All values below are estimates from a machine-learned model of what the named method would give, not calculations or measurements. Some random noise has been added.

Within ML-estimated r2SCAN+rVV10, the work of separation (relaxed separated slabs minus the joined interface, per unit area, with the impurity on its preferred side) for the CuAu(101)/Si-ended X1 oxyorthosilicate-type La2SiO5(010) interface after the addition of 0.20 ML of F (remark: this method failed a lab check: a work of adhesion's change between two substrates) comes to 1.5 J/m².
Note that the ML-estimated r2SCAN interfacial work of separation for the Sn(100)/V-ended V2AlC(0001) (211 MAX structure) boundary decorated with 1.2e15 atoms/cm² of S (remark: not checked against measurements) is about 0.2 J/m2.
At the ML-estimated r2SCAN+rVV10 level, the work of separation (relaxed, with the impurity staying on whichever surface gives the lower energy) for Ta(110) deposited over 3.9e14 atoms/cm² of Mn on Ni2Si(100) (Co2Si structure) (remark: this method has passed no lab check, and failed one on pairs that react) is 4.71 J/m2.
Modelling Pd(001) on VB(101) (CrB structure) with S impurities at 7.4e14 cm⁻² trapped beneath the film (remark: this method has passed no lab check, and failed one on pairs that react) with ML-estimated r2SCAN+rVV10, one finds that the relaxed separation work is about 1.7 J/m2.
According to ML-estimated r2SCAN, the relaxed separation work (lower of the values for leaving the impurity on the film or on the substrate) for an overlayer of Ir(111) on rhombohedral MoB2-type MoB2(10-14) with B at 1/2 monolayer coverage at the buried interface (remark: not checked against measurements) equals about 3.60 J/m2.
The predicted interfacial work of separation for Ga(010) deposited over Zr at a coverage of 1.20 ML on molybdenum disilicide-type WSi2(001) (remark: not checked against measurements), using ML-estimated r2SCAN, is 3.4 J/m².
Density functional theory with ML-estimated r2SCAN+rVV10 puts the relaxed film-substrate work of separation for an overlayer of Ni(001) on TiO2-ended BaTiO3(001) (cubic perovskite structure) with C at an areal density of 11.3 nm^-2 at the buried interface (remark: this method failed a lab check: a work of adhesion's change between two substrates) at 1.1 J/m2.
For a system consisting of Ni(001) in contact with rutile-type RuO2(110) across an interface containing a sheet density of 1.1e15 C atoms per cm² (remark: not checked against measurements), the ML-estimated r2SCAN work of adhesion (energy per area to part the interface into relaxed surfaces, leaving the impurity where the energy is lower) is about 1.4 J/m².
In the case of the Ir(001)/IrO2(110) (rutile structure) boundary decorated with 1 ML of B (remark: not checked against measurements), the relaxed work of separation (cost per unit area of detaching the film, with the impurity on the more favourable face) from ML-estimated r2SCAN is 2.9 J/m2.
According to ML-estimated r2SCAN+rVV10, the relaxed interfacial work of separation for Cu(001) bonded to ZnO(10-10) (wurtzite structure) with B at an areal density of 5.0 nm^-2 in between (remark: this method failed a lab check: a work of adhesion's change between two substrates) equals about 2.4 J/m².
We consider the Ir(111)/fluorite-type SrF2(110) boundary decorated with C at a coverage of 1/3 ML (remark: this method failed a lab check: a work of adhesion's change between two substrates), for which the ML-estimated r2SCAN+rVV10 separation energy per unit area (after relaxation, impurity kept on the side that minimizes the energy) is 0.50 J/m².
With the ML-estimated r2SCAN functional, the work of separation (relaxed separated slabs minus the joined interface, per unit area, with the impurity on its preferred side) for the interface between Ag(111) and W2C(111) (ζ-Fe2N structure) containing 2.0 atoms of H per square nanometre (remark: not checked against measurements) works out to 1.59 J/m².
What does ML-estimated r2SCAN give for the relaxed work of separation of W(110) in contact with tetragonal zirconia-type ZrO2(101) across an interface containing 2.9e14 Si atoms per square centimetre (remark: not checked against measurements)? 0.88 J/m2.
